Estimates, from a fitted model

# ML-estimated Debye temperature [kelvins]; ML-estimated volume per atom [Å³/atom]; ML-estimated hardness [GPa]
Ba0.92Ni4Sb2Sn10 | 251 22.6 4.25
BaNi(GeO3)2 (P21/c) | 381 13.76 6.0
BaPd4Sb10Sn2 | 212 25.2 4.14
AlSiTe3 | 190 29.3 1.92
Co0.77Ru0.23Si | 572 11.51 10.4
TiTaMo | 317 16.91 4.90
ScB2C2 | 827 9.22 5.8
FeI2O6 | 261 14.55 3.41
Ba0.95Sr0.05CeO3 (Pnma) | 366 16.92 6.3
BIn2As3 | 283 22.4 4.89
NbTe0.63S1.37 | 224 21.7 3.10
IrAsS | 391 16.06 15.0
Pt0.52Ta0.48 | 300 16.12 5.4
Ca3Mn2Be4Sb6 | 285 23.0 3.80
Ba3Co2SiGe5 | 254 23.4 4.78
W2N | 405 11.91 15.8
Fe0.79Co0.21Sb2S4 | 242 21.5 1.50
Ce2Al2SiAs | 308 22.7 4.99
TaReGe (Ima2) | 306 15.58 9.6
AgLi2AsO4 | 350 11.87 3.08
EuAg3 | 174 22.6 1.37
OAl5 | 512 16.99 4.70
SrSi13 (Fm-3c) | 513 19.77 8.9
InAs0.09Sb0.91 | 209 33.6 2.66